Estimates only: a machine-learned model predicted what each named method would give, and no value below is a calculation or measurement. Some random noise has been added.

We consider an interstitial F atom at the boundary between Ge(110) and a film of AuGa (relaxed from COD 9008926) (remark: an idealized interface), for which the ML-predicted r2SCAN interface segregation energy (referenced to the dopant inside the semiconductor, negative if the best interface site attracts it) is -1.40 eV.
If ML-predicted HSE06 is used for Sb occupying one C site adjacent to a single Ca atom replacing Si in 3C-SiC, the resulting pair binding energy (energy of the isolated neutral defects minus that of the neutral pair) is 1.8 eV.
According to ML-predicted HSE06, the pairwise binding energy for substitutional F on the Si site paired with an extra Zr atom between lattice sites at nearest-neighbour distance in Si (Fd-3m) (remark: all defects neutral) equals 3.16 eV.
If you need the minimum segregation energy (interface minus semiconductor interior, at the most favourable site) for Bi occupying one Si site where CoSi meets Si(111) (remark: an idealized interface), ML-predicted r2SCAN gives about -1.00 eV.
System: the 1NN complex of the Mn_i defect with a single Ni interstitial in Ge (Fd-3m) (remark: all defects neutral); functional: ML-predicted HSE06; pair binding energy: 1.6 eV.
If you need the neutral binding energy (referenced to the two isolated neutral defects, positive if pairing is favoured) for a pair of adjacent defects in hexagonal La2O3 comprising one Pd atom in an interstitial position and an interstitial Sc atom, ML-predicted HSE06 gives 1.6 eV.
Here the defect-pair binding energy for Ca occupying one Ge site next to interstitial C in SiGe (remark: all defects neutral) is given by ML-predicted HSE06 as 1.7 eV.
Note on an interface holding B at 1/2 monolayer coverage between Cu(111) and β-gallia-type Ga2O3(100) (remark: this method failed a lab check: a work of adhesion's change between two substrates): relaxed separation work with ML-predicted r2SCAN+rVV10 is 1.1 J/m².
Next is Al(001) in contact with orthorhombic perovskite-type LaScO3(100) across an interface containing 7.7 atoms of Cl per square nanometre (remark: this method failed a lab check: a work of adhesion's change between two substrates), where ML-predicted r2SCAN+rVV10 puts the relaxed work of separation (cost per unit area of detaching the film, with the impurity on the more favourable face) at about 1.5 J/m2.
The ML-predicted r2SCAN+rVV10 number for the film-substrate work of separation (including relaxation, with the impurity remaining on the surface where it is more stable) of the interface between Au(111) and Ti-ended Ti2SC(0001) (211 MAX structure) containing C at a coverage of 3/4 ML (remark: this method has passed no lab check, and failed one on pairs that react) is 1.1 J/m².
When Al3Sc(111) on C54-type TiSi2(111) with B at an areal density of 6.7 nm^-2 where the two meet (remark: this method has passed no lab check, and failed one on pairs that react) is treated with ML-predicted r2SCAN+rVV10, the relaxed interfacial work of separation is about 2.04 J/m2.
The ML-predicted r2SCAN value of the interface segregation energy (lowest-energy interface site minus semiconductor bulk site) for one Sc atom in an interstitial position sitting between the Ca film and the Si(110) surface (remark: an idealized interface) is -0.8 eV.
When SiGe, ordered as zinc blende (the real alloy is random) with an extra Al atom between lattice sites sitting right next to the Ag-on-Ge substitution (remark: all defects neutral) is treated with ML-predicted HSE06, the binding energy is 2.6 eV.
The ML-predicted HSE06 prediction for the neutral complex binding energy of one Pt atom in an interstitial position with one S atom in an interstitial position as its nearest neighbour in SiGe, ordered as zinc blende (the real alloy is random) is 0.9 eV.
Turning to the F_Si substitutional defect and vanadium substituting for Si side by side in SiGe (remark: all defects neutral), the ML-predicted HSE06 binding energy amounts to 0.6 eV.
In the ML-predicted r2SCAN description of amorphous AlLaO3 on Ge(001) with interstitial Co at the interface (remark: an idealized interface; a learned potential made the glass), the segregation energy (final minus initial energy as the dopant leaves the semiconductor interior for the best interface site) is -0.4 eV.
Entry for a defect pair in zinc-blende InP with one Al atom in an interstitial position next to Ti substituting for In: ML-predicted HSE06 defect-pair binding energy (all species neutral, positive for attraction) = about 0.63 eV.
